# Neural-network predictions for materials that may not exist (not simulated directly)

When the (010) face of orthorhombic C14H18O10S2 (Pmm2, orthorhombic) (from the bulk band edges) is calculated with ML-r2SCAN+rVV10, the ionisation energy is 6.00 eV.